Surrogate-model predictions

1. monoclinic HfO2 (P2_1/c, #14), Nb_Hf–F_O: ML-HSE06 binding energy E_b (F_O (q = +1) + Nb_Hf (q = -1) → (F_O–Nb_Hf) (q = 0), positive if bound) 0.44 eV
2. GaN, S_N–Nb_Ga: ML-predicted HSE06 binding energy E_b (Nb_Ga (q = +2) + S_N (q = +1) → (Nb_Ga–S_N) (q = +3), positive if bound) -1.18 eV
3. 4H-SiC, Cl_C–Cl_C: ML-estimated HSE06 binding energy E_b (neutral defects, positive if bound) 1.17 eV